Rough figures, taken from calculations and perturbed at random

crystal, symmetry, case, theory, remark, result
bixbyite In2O3, Ia-3, Zr on In's site next to a vacancy of O, approximate hybrid DFT (HSE06), -, binding energy (positive if they attract) (Zr_In(+1) + v_O(+1) + e⁻ → Zr_In–v_O(+1)) -0.54 eV
m-HfO2, -, Zr_Hf–Si_Hf complex, approximate hybrid DFT (HSE06), -, binding energy (positive if they attract) (Si_Hf(+1) + Zr_Hf(0) → Si_Hf–Zr_Hf(+1)) 0.08 eV
α-quartz SiO2, P3_221, V_Si–V_O complex, approximate hybrid DFT (HSE06), a lower state of v_O–v_Si(+2) may be missing; v_O–v_Si(+2) may not be converged, binding energy (positive if they attract) (v_O(+2) + v_Si(0) → v_O–v_Si(+2)) 3.81 eV
Si, -, V_Si–Sn_Si complex, approximate hybrid DFT (HSE06), -, binding energy (positive if they attract) (Sn_Si(0) + v_Si(0) → Sn_Si–v_Si(0)) 1.24 eV